Within ML-r2SCAN, the (11-20) facet of hexagonal Na5Pd10Ga16 (P6_3/m, No. 176) is found to have a work function of 3.55 eV.
The (10-14) facet of rhombohedral Rh4Ru3 (R-3c, No. 167) was studied in ML-r2SCAN, where its work function equals 4.85 eV.